At the ML-DFT (r2SCAN) level, Pd14PtBi (P4/mmm) shows a daylight transmittance of a 10 nm film of 23 %.
At the ML-r²SCAN shifted to the HSE06 gap level, monoclinic In3WN5 (P2_1) shows a predicted absorption onset energy minus bandgap of 0.34 eV.
At the ML-DFT (r2SCAN) level, rhombohedral Y16Zn12InPt42N7 (R3) shows a V/N of 17 A^3/atom.
At the ML-DFT (r2SCAN) level, La2Au3As4Si2 (Cmmm) shows a speed of sound (transverse waves) of 2.0 km s⁻¹.
According to ML-r²SCAN+rVV10 shifted to the HSE06 gap, monoclinic KLiGeSe2 (C2/m) has an optical absorption coefficient for vertical transitions at a wavelength of 589 nm of 1 per μm.
At the ML-DFT (r2SCAN) level, tetragonal Cu2ZrGe (P4/mmm) shows a hyperbolic bandwidth of 0.00 eV.
According to ML-r²SCAN+rVV10, the Nb2GaC(10-10)/Au(111) interface has a contact potential difference V_CPD of -1.1 eV.
According to ML-DFT (r2SCAN), rhombohedral ZrIr4 (R-3m) has a degree of spin polarization of the current of 3 %.
According to ML-r²SCAN+rVV10, tetragonal Cs2NaAgO2 (P4_2/mnm) has a conduction-band effective mass parallel to the ab plane of 0.9 mₑ.
According to ML-DFT (r2SCAN), tetragonal HfRe3SnGeC2 (P4mm) has a lowest plasmon excitation energy of 21 eV.
According to ML-hybrid DFT (HSE06), a (100) slab of tetragonal ordered Mg0.2Cd0.8O (I-4) (from the bulk band edges) has a CBM depth below vacuum of 4.9 eV.
According to ML-r²SCAN+SOC, Rb7NaSrCdCl12 (P-1) has a spin-splitting energy ΔE (VB) of 0.0 meV.
According to ML-DFT (r2SCAN), orthorhombic AlV4Cu7Pd2Au (Pmm2) has a R at λ = 450 nm of 54 %.
At the ML-r²SCAN+SOC level, monoclinic Ba2As3 (P2/c) shows a r2SCAN gap with SOC of 0.6 eV.
According to ML-r²SCAN+rVV10 shifted to the HSE06 gap, monoclinic Cs5KF6 (C2/m) has an index of refraction for c-polarized light (589 nm) of 1.5.
According to ML-DFT (r2SCAN), K2HfO3 (Cmc21) (at 300 K) has a heat-capacity-weighted anharmonic phonon linewidth as a percentage of frequency of 4.3.
At the ML-DFT (r2SCAN) level, Tm2Cu5Zn5 (Pmmm) shows an imaginary part of the dielectric constant due to interband transitions at 0.75 eV of 56.
According to ML-r²SCAN+U and HSE06, cubic Be3Mn4Ge3O12Se (P-43n) has a largest longitudinal piezoelectric modulus d of 2 pC/N.
At the ML-hybrid DFT (HSE06) level, the (12-1) surface of Hf3Sc2Sn2PtO13 (P-1) (from the bulk band edges) shows a CBM depth below vacuum of 3.0 eV.
According to ML-r²SCAN+U, orthorhombic SrCrF5 (P2_12_12_1) has a maximum on-site magnetic moment of 2.4 μ_B.
According to ML-hybrid DFT (HSE06), orthorhombic LiInAlSbO6 (Pna2_1) has a predicted smallest direct band-gap energy E_g,dir of 4.3 eV.
According to ML-DFT (r2SCAN), the neutral Sr vacancy in orthorhombic SrCu4Si (Cmmm) (Sr-rich conditions) has a total magnetic moment change ΔM of 0.0 μ_B.
According to ML-PBEsol+U, monoclinic PbCoF4 (Cc) has a C12 of 46 GPa.
According to ML-DFT (r2SCAN), triclinic Y2Te4SO14 (P-1) has a Debye characteristic temperature from the first moment of the phonon spectrum of 727 K.